# Properties predicted by machine learning for materials that may not exist (not calculations)

Crystal	Functional	Remark	Shift in threshold voltage [V]
amorphous SiO2/HfO2 with an oxide layer of 50% Ga and 50% Sc	ML-r²SCAN	a learned potential made the glass; this method failed a lab check; the HfO2 is largely crystalline	-0.034
amorphous SiO2/HfO2 with an oxide layer of 50% B and 50% V	ML-r²SCAN	a learned potential made the glass; this method failed a lab check; the HfO2 is largely crystalline	-0.195
amorphous SiO2/HfO2 with an oxide layer of 75% Cs and 25% W	ML-r²SCAN	a learned potential made the glass; this method failed a lab check; the HfO2 is largely crystalline	-1.725
a-SiO2/a-HfO2 (oxide layer: 75% Pm + 25% Ti)	ML-r²SCAN	a learned potential made the glass; this method failed a lab check; the HfO2 is largely crystalline	-0.407
a-SiO2/a-HfO2 (oxide layer: 50% Mg + 50% Ti)	ML-r²SCAN	a learned potential made the glass; this method failed a lab check; the HfO2 is largely crystalline	-0.180
amorphous SiO2/HfO2 with an oxide layer of 50% B and 50% In	ML-r²SCAN	a learned potential made the glass; this method failed a lab check; the HfO2 is largely crystalline	-0.122
a-SiO2/a-HfO2 (oxide layer: 50% Al + 50% Li)	ML-r²SCAN	a learned potential made the glass; this method failed a lab check; the HfO2 is largely crystalline	-0.511
amorphous SiO2/HfO2 with an oxide layer of 50% Be and 50% La, at 3.6×10¹⁴ cations/cm²	ML-r²SCAN	a learned potential made the glass; this method failed a lab check; the HfO2 is largely crystalline	-0.354
amorphous SiO2/HfO2 with an oxide layer of 75% Pr and 25% Na	ML-r²SCAN	a learned potential made the glass; this method failed a lab check; the HfO2 is largely crystalline	-0.948
a-SiO2/a-HfO2 (oxide layer: 75% Pb + 25% Ta)	ML-r²SCAN	a learned potential made the glass; this method failed a lab check; the HfO2 is largely crystalline	-0.729
amorphous SiO2/HfO2 with an oxide layer of 75% Na and 25% Sr	ML-r²SCAN	a learned potential made the glass; this method failed a lab check; the HfO2 is largely crystalline	-1.528
a-SiO2/a-HfO2 (oxide layer: 75% Na + 25% Sc)	ML-r²SCAN	a learned potential made the glass; this method failed a lab check; the HfO2 is largely crystalline	-1.308
amorphous SiO2/HfO2 with an oxide layer of 75% Ba and 25% Ra	ML-r²SCAN	a learned potential made the glass; this method failed a lab check; the HfO2 is largely crystalline	-1.321
amorphous SiO2/HfO2 with an oxide layer of Ra	ML-r²SCAN	a learned potential made the glass; this method failed a lab check; the HfO2 is largely crystalline	-1.120
a-SiO2/a-HfO2 (oxide layer: 75% Sr + 25% Mg)	ML-r²SCAN	a learned potential made the glass; this method failed a lab check; the HfO2 is largely crystalline	-1.007
a-SiO2/a-HfO2 (oxide layer: 50% Po + 50% Ta)	ML-r²SCAN	a learned potential made the glass; this method failed a lab check; the HfO2 is largely crystalline	-0.803
amorphous SiO2/HfO2 with an oxide layer of 75% Sn and 25% Ce	ML-r²SCAN	a learned potential made the glass; this method failed a lab check; the HfO2 is largely crystalline	-0.168
amorphous SiO2/HfO2 with an oxide layer of 75% Sr and 25% Al	ML-r²SCAN	a learned potential made the glass; this method failed a lab check; the HfO2 is largely crystalline	-0.889
amorphous SiO2/HfO2 with an oxide layer of 75% Te and 25% Ca	ML-r²SCAN	a learned potential made the glass; this method failed a lab check; the HfO2 is largely crystalline	-0.814
a-SiO2/a-HfO2 (oxide layer: 75% Ti + 25% Ag)	ML-r²SCAN	a learned potential made the glass; this method failed a lab check; the HfO2 is largely crystalline	-0.377
a-SiO2/a-HfO2 (oxide layer: 50% Ce + 50% W)	ML-r²SCAN	a learned potential made the glass; this method failed a lab check; the HfO2 is largely crystalline	-0.474
a-SiO2/a-HfO2 (oxide layer: 75% Be + 25% Ta)	ML-r²SCAN	a learned potential made the glass; this method failed a lab check; the HfO2 is largely crystalline	0.103
amorphous SiO2/HfO2 with an oxide layer of 50% Gd and 50% Nb	ML-r²SCAN	a learned potential made the glass; this method failed a lab check; the HfO2 is largely crystalline	-0.208
a-SiO2/a-HfO2 (oxide layer: 50% Cs + 50% Ra)	ML-r²SCAN	a learned potential made the glass; this method failed a lab check; the HfO2 is largely crystalline	-1.801
amorphous SiO2/HfO2 with an oxide layer of Tb	ML-r²SCAN	a learned potential made the glass; this method failed a lab check; the HfO2 is largely crystalline	-0.410
amorphous SiO2/HfO2 with a dipole layer of Po oxide	ML-r²SCAN	a learned potential made the glass; this method failed a lab check; the HfO2 is largely crystalline	-0.844
a-SiO2/a-HfO2 (oxide layer: 50% Al + 50% Sc, 3.6×10¹⁴ cations/cm²)	ML-r²SCAN	a learned potential made the glass; this method failed a lab check; the HfO2 is largely crystalline	-0.018
amorphous SiO2/HfO2 with an oxide layer of 50% Pm and 50% Sm, at 10.9×10¹⁴ cations/cm²	ML-r²SCAN	a learned potential made the glass; this method failed a lab check; the HfO2 is largely crystalline	-0.530
a-SiO2/a-HfO2 (oxide layer: 75% P + 25% Th)	ML-r²SCAN	a learned potential made the glass; this method failed a lab check; the HfO2 is largely crystalline	-0.512
a-SiO2/a-HfO2 (oxide layer: 75% Tb + 25% S)	ML-r²SCAN	a learned potential made the glass; this method failed a lab check; the HfO2 is largely crystalline	-0.391
a-SiO2/a-HfO2 (oxide layer: 75% Zr + 25% Pm)	ML-r²SCAN	a learned potential made the glass; this method failed a lab check; the HfO2 is largely crystalline	-0.211
a-SiO2/a-HfO2 (oxide layer: 50% Ga + 50% Mo)	ML-r²SCAN	a learned potential made the glass; this method failed a lab check; the HfO2 is largely crystalline	-0.018